Estimates, from a fitted model

# ML-estimated band gap [eV]; ML-estimated enthalpy of formation [eV per atom]; ML-estimated bulk modulus B [GPa]; ML-estimated thermal conductivity [W/(cm K)]
Mg2WSeO7 4.55 -2.22 63 0.0191
Cu2CdGeS0.3Se3.7 1.32 -0.41 65 0.0161
S2.54Bi2Te0.46 0.46 -0.29 39 0.0077
Fe2SO 1.30 -0.94 90 0.0424
LuCuOS 2.86 -2.22 110 0.0227
Cs0.94Tl0.06Cl 6.74 -2.21 16 0.0056
Ca4TbAl3O10 6.31 -3.49 120 0.0200
C2Cl2CoO2 3.49 -0.82 13 0.0304